ML estimates for known or invented materials

Formula, Space group, Case, Theory, Defect formation enthalpy ΔH_f [eV]
Na2USiO6, I41/acd, "neutral Si vacancy, Si-rich", ML-r²SCAN, 12.7
Ag₆PtO₄(SO₄), I4₁/amd, "neutral V_Ag defect, Ag-rich limit", ML-r²SCAN, 0.6
gamma-lithium thiophosphate, -, "neutral V_Li defect, Li-rich limit", ML-r²SCAN, 4.0
PdSbS, P2₁3, "neutral V_Sb defect, Sb-rich limit", ML-r²SCAN, 1.9
Be₂Ge₂AsP₃, Imm2, "neutral V_Ge defect, Ge-rich limit", ML-r2SCAN+rVV10, 2.6
C₁₅H₁₆N₂O₅, P2₁, "neutral V_O defect, O-rich limit", ML-r²SCAN, 1.4
Ba₂YLi₅S₆, C2/m, "neutral V_S defect, S-rich limit", ML-r²SCAN, 5.0
Cr₂TiN₂, Immm, "neutral V_N defect, N-rich limit", ML-r²SCAN, 2.8
Ge₃Zr, Pmmn, "neutral V_Zr defect, Zr-rich limit", ML-r²SCAN, 3.4
MgAl₂GeH₄, Pmn2₁, "neutral V_H defect, H-rich limit", ML-r²SCAN, 1.2
NaSr4AgAs2Se2, Pmmn, "neutral Se vacancy, Se-rich", ML-HSE, 4.9
Sc7Ga2P2, Imm2, "neutral Ga vacancy, Ga-rich", ML-r²SCAN, 2.7
In₃GaSe₄, P3m1, "neutral V_In defect, In-rich limit", ML-r2SCAN+rVV10, 2.1
Ti4GeC, P4/mmm, "neutral Ti vacancy, Ti-rich", ML-r²SCAN, 2.5
SrBi2SiO6, P21/c, "neutral O vacancy, O-rich", ML-r2SCAN+U, 3.9
ZrAs2O7, C2, "neutral O vacancy, O-rich", ML-r²SCAN, 2.2